Output of a DFT surrogate for materials that may not exist (not simulated directly).

amorphous La75Sn25 oxide; ML-r2SCAN+rVV10 (remark: a learned potential made the glass); gravimetric density: 6.27 g/cc
amorphous (In2O3)0.504(Ga2O3)0.176(WO3)0.319; ML-r2SCAN+rVV10 (remark: a learned potential made the glass); Young's modulus (Y): 91 GPa
bilayer of SiP; ML-r2SCAN+rVV10 (remark: this method failed a lab check); interlayer separation energy: 0.255 J/m²
monoclinic YScO2Te (space group #11), neutral oxygen vacancy (V_O), μ_O at the O-rich limit; ML-r2SCAN meta-GGA; defect formation enthalpy ΔHf: 6.43 eV